Wherever a method is named below, the value is a machine-learned estimate of what it would give, not a calculation or measurement. Some random noise has been added.

For substitutional Zn as a nearest neighbour of substitutional Ta on the Ge site in germanium, the binding energy (separated minus paired, all defects neutral) expected from surrogate HSE06 is 0.73 eV.
The sequential binding energy (energy with which the preformed neutral cluster holds one further neutral interstitial) obtained with surrogate HSE06 for germanium containing one H atom in an interstitial position attached to a vacancy with two Ga on neighbouring lattice sites is 2.19 eV.
Surrogate HSE06 | the complex formed when one W atom in an interstitial position joins a vacancy whose nearest neighbours include four As in germanium (remark: all defects neutral) | incremental interstitial binding energy | 1.74 eV
Applied to a complex of a single Br atom replacing Si and one Ni atom in place of a host Ge atom at nearest-neighbour separation in SiGe, ordered as zinc blende (the real alloy is random) (remark: all defects neutral), surrogate HSE06 gives the defect-defect binding energy as about 2.2 eV.
Our surrogate HSE06 estimate of the defect binding energy (pair and separate parts all uncharged, positive means bound) for a complex of a single Nb atom replacing Si and a single Re atom replacing Si at nearest-neighbour separation in Si is 2.47 eV.
Turning to Ge (Fd-3m) containing an extra Pd atom between lattice sites and an interstitial Ag atom as nearest neighbours, the surrogate HSE06 neutral-pair binding energy amounts to about 1.40 eV.
The surrogate HSE06 data give the binding energy for Au on a host lattice site paired with Au on the Si sublattice at nearest-neighbour distance in Si (remark: all defects neutral) as 1.13 eV.
In the case of an extra O atom between lattice sites as a nearest neighbour of Ag occupying one Ge site in SiGe, the association energy (energy released on pairing, with all species neutral) from surrogate HSE06 is 0.9 eV.
System: a substitutional Sb atom and a single Fe atom replacing Si side by side in Si (Fd-3m); functional: surrogate HSE06; defect-pair binding energy (all species neutral, positive for attraction): about 1.4 eV.
Within the surrogate HSE06 approximation, the pair binding energy (energy of the isolated neutral defects minus that of the neutral pair) for a single Cr atom replacing Si as a nearest neighbour of an interstitial Ag atom in SiGe (F-43m) takes the value 3.0 eV.
For the nearest-neighbour configuration of a single Na atom replacing Ge and the Bi-on-Ge substitution in SiGe, surrogate HSE06 gives the pair dissociation energy (energy needed to split the neutral pair into isolated neutral defects) as 2.07 eV.
As for the first-neighbour pair formed by one S atom in place of a host Ge atom and Mn occupying one Si site in SiGe, ordered as zinc blende (the real alloy is random), the neutral-pair binding energy with surrogate HSE06 comes out at 2.3 eV.
Result for La on the Si sublattice in the first coordination shell of an extra Cr atom between lattice sites in SiGe (F-43m), surrogate HSE06 level, pair binding strength (energy by which the neutral pair lies below its separate neutral constituents): about 1.9 eV.
The pair binding energy (neutral charge states, negative if unbound) obtained with surrogate HSE06 for a pair of adjacent defects in SiGe (F-43m) comprising Li occupying one Ge site and Ni occupying one Si site is 1.4 eV.
For a single Ti interstitial attached to a vacancy whose nearest neighbours include four Al in Ge (Fd-3m), we find the surrogate HSE06 attachment energy (one extra neutral interstitial joining a neutral cluster, positive if bound) to be 2.53 eV.
Entry for the Ag_i defect and substitutional Fe on the Si site in adjacent positions in the SiGe lattice: surrogate HSE06 neutral-pair binding energy (positive when the pair is more stable than its separate neutral parts) = 1.65 eV.
